Values estimated by a neural network for materials that may not exist (not first-principles results)

When YPd$_{8}$Au$_{2}$(001) surface (C2/m) is calculated with ML-r2SCAN, the E$_{vac}$ − E$_{F}$ is 5.05 eV.
We ran ML-r2SCAN on Ga$_{5}$AlSn$_{2}$(100) surface (I4/mcm) and found that its E$_{vac}$ − E$_{F}$ is 4.23 eV.